Properties predicted by machine learning (not first-principles results).

[ML-r²SCAN] Sc4PdAg2Ga in R-3m: bulk modulus = 95 GPa
[ML-r²SCAN] NaCaMgAlSi4O12 in C2: bulk modulus = 125 GPa
[ML-r²SCAN] Er3Pt4Zn4 in Immm: bulk modulus = 124 GPa
[ML-r²SCAN] BaNi4Sn12 in Im-3: bulk modulus = 73 GPa